Calculated results with some random noise added

With approximate r2SCAN, we obtain for migration of interstitial Cr in WSe2 [P63/mmc] (bulk 2H, charge +1, unpaired electrons: 5) a diffusion barrier (within the (0 0 1) plane) of 0.42 eV.

Calculations on F at a site normally held by O paired with substitutional Ga on the Hf site at nearest-neighbour distance in HfZrO4 [Pc] (an ordered alloy) with approximate HSE06 yield a ε(+1/0) referenced to the valence band edge of 0.67 eV.